Machine-learning estimates, not calculations

At the ML-r²SCAN+rVV10 level, Pa-3 PdSb2(111) on Fm-3m Na2Te(111) (remark: this method failed a lab check: work of separation) shows an interfacial work of separation of 0.9 J/m^2.
According to ML-r²SCAN+rVV10, P63/mmc La(0001) on P63/mmc V2AlC(10-10) has an interfacial work of separation of 2.2 J/m^2.
At the ML-r²SCAN+rVV10 level, the tetragonal Ba2SnO4(001)/matlockite-type PbBrF(001) interface shows an interfacial work of separation of 0.3 J/m^2.
According to ML-r²SCAN+rVV10, the tetragonal Sr2Nb5O9(001)/monoclinic Ni5Ge3(100) interface has an interfacial work of separation of 1.7 J/m^2.
According to ML-r²SCAN+rVV10, Ru(0001) on Mo2C(110) (ζ-Fe2N structure) (remark: this method has passed no lab check, and failed one on pairs that react) has an interfacial work of separation of 4.6 J/m^2.
According to ML-r²SCAN+rVV10, the cubic LaTe(100)/cubic NbRuSb(110) interface (remark: this method failed a lab check: work of separation) has an interfacial work of separation of 1.5 J/m^2.
According to ML-r²SCAN+rVV10, the K(110)/brookite-type TiO2(110) interface (remark: this method failed a lab check: a work of adhesion's change between two substrates) has an interfacial work of separation of 1.3 J/m^2.
According to ML-r²SCAN+rVV10, the rhombohedral TlSbTe2(01-12)/cubic GaAs(111)A interface has an interfacial work of separation of 0.7 J/m^2.
According to ML-r²SCAN+rVV10, the tetragonal ZnSiAs2(110)/rhombohedral RbDyS2(10-11) interface has an interfacial work of separation of 0.5 J/m^2.
According to ML-r²SCAN+rVV10, the rhombohedral LiPb(10-11)/orthorhombic PtGe(001) interface has an interfacial work of separation of 1.8 J/m^2.
At the ML-r²SCAN+rVV10 level, Pnma Pd3B(001) on P4/mmm TiAl(001) shows an interfacial work of separation of 4.2 J/m^2.
At the ML-r²SCAN+rVV10 level, the Ca(111)/BaF2(111) interface (remark: this method failed a lab check: a work of adhesion's change between two substrates) shows an interfacial work of separation of 0.5 J/m^2.
At the ML-r²SCAN+rVV10 level, the orthorhombic LaRh(010)/rhombohedral BiI3(01-12) interface (remark: this method failed a lab check: work of separation) shows an interfacial work of separation of 1.5 J/m^2.
According to ML-r²SCAN+rVV10, the tetragonal TaP(101)/orthorhombic Ag3Sn(100) interface has an interfacial work of separation of 2.1 J/m^2.
According to ML-r²SCAN+rVV10, P21212 Pd7Se4(110) on I41/amd Sn(110) has an interfacial work of separation of 2.1 J/m^2.
At the ML-r²SCAN+rVV10 level, the cubic NiMnSb(110)/orthorhombic PtSi(100) interface shows an interfacial work of separation of 2.4 J/m^2.
At the ML-r²SCAN+rVV10 level, the cubic Pd3Sn(100)/hexagonal MoSe2(0001) interface (remark: this method failed a lab check: work of separation) shows an interfacial work of separation of 1.4 J/m^2.
At the ML-r²SCAN+rVV10 level, the rutile IrO2(110)/hexagonal Zn(0001) interface shows an interfacial work of separation of 2.1 J/m^2.
According to ML-r²SCAN+rVV10, P63/mmc Ru(0001) on R-3m RbLaSe2(0001) (remark: this method failed a lab check: work of separation) has an interfacial work of separation of 0.4 J/m^2.
At the ML-r²SCAN+rVV10 level, the hexagonal Re(0001)/D03 LaMg3(100) interface shows an interfacial work of separation of 2.8 J/m^2.
At the ML-r²SCAN+rVV10 level, the cubic LaRh2(111)/cubic MgSe(100) interface (remark: this method failed a lab check: work of separation) shows an interfacial work of separation of 1.4 J/m^2.
According to ML-r²SCAN+rVV10, the hexagonal HfB2(10-11)/CaFe2O4-type SrIn2O4(101) interface (remark: this method failed a lab check: work of separation) has an interfacial work of separation of 1.9 J/m^2.
At the ML-r²SCAN+rVV10 level, the MoSi2-type TaNi2(112)/GaSe(0001) (P63/mmc) interface (remark: this method failed a lab check: work of separation) shows an interfacial work of separation of 1.1 J/m^2.
At the ML-r²SCAN+rVV10 level, the monoclinic NdS2(010)/cubic MgS(100) interface shows an interfacial work of separation of 0.5 J/m^2.